Values estimated by a neural network for materials that may not exist:

Task: estimate the ML-DFT-r2SCAN result for Sr21Ga8As4P7N11 (space group P21/c).
Answer: hole effective mass 0.8 m_e

Q: What does ML-DFT-r2SCAN give for AlTaWO$_{7}$ (space group C2/m)?
A: The hole effective mass is 4 m_e.

Task: estimate the ML-r2SCAN+rVV10 result for InSeS (space group P21/c).
Answer: hole effective mass 1.1 m_e

Task: estimate the ML-r2SCAN+rVV10 result for CsK$_{2}$TlCl$_{4}$ (space group P2/m).
Answer: hole effective mass 4 m_e

Q: What does ML-r2SCAN+rVV10 give for Ba$_{8}$AlIn$_{7}$O$_{22}$ (space group Ibam)?
A: The hole effective mass is 2.3 m_e.

Q: What does ML-r2SCAN+rVV10 give for SrCaNp$_{3}$Ge$_{6}$Rh$_{3}$Se$_{14}$ (space group R3m)?
A: The hole effective mass is 2.0 m_e.

Task: estimate the ML-r2SCAN+rVV10 result for Ti$_{3}$H$_{11}$C$_{10}$SeBr$_{3}$O$_{12}$ (space group P$\bar{1}$).
Answer: hole effective mass 6 m_e

Task: estimate the ML-r2SCAN+rVV10 result for Rb2CoBr4 (space group P-4n2).
Answer: hole effective mass 8 m_e

Q: What does ML-r2SCAN, averaged at 300 K, over all directions give for Al$_{2}$SnTe (space group I$\bar{4}$2d)?
A: The average hole effective mass is 0.5 m_e.

Q: What does ML-r2SCAN+rVV10 give for KPrSe2 (space group R-3m)?
A: The hole effective mass is 0.9 m_e.

Q: What does ML-DFT-r2SCAN give for Cd3ZnCr8S16 (space group P63mc)?
A: The hole effective mass is 5 m_e.

Q: What does ML-DFT-r2SCAN give for HoZnPO (space group R$\bar{3}$m)?
A: The hole effective mass is 0.5 m_e.

Q: What does ML-r2SCAN+rVV10 give for C$_{24}$H$_{20}$Br$_{2}$N$_{2}$O$_{4}$ (space group P$\bar{1}$)?
A: The hole effective mass is 8 m_e.

Q: What does ML-r2SCAN+rVV10 give for CdClF (space group P2$_{1}$/m)?
A: The hole effective mass is 2.1 m_e.

Q: What does ML-DFT-r2SCAN give for TlNbO(S2O7) (space group P21/c)?
A: The hole effective mass is 6 m_e.

Task: estimate the ML-r2SCAN+rVV10 result for C9H10BrIO (space group P-1).
Answer: hole effective mass 6 m_e